crystal, space group, theory, predicted band gap Eg [eV]
Sc2IrPd3, P63/mmc, ML-r²SCAN, 0.0
tetragonal As2MnNi, "P-4m2, tetragonal", ML-GGA-PBEsol, 0.0